Calculated results with some random noise added

monoclinic hafnium(IV) oxide, Ba–Cu complex (Ba_Hf–Cu_i)
functional: approximate DFT-HSE06
transition level ε(0/−1) measured from the VBM: 2.68 eV